Example 2.3. Lu3Fe5Se12 has an ML-estimated thermal conductivity of 0.0232 W/(cm K).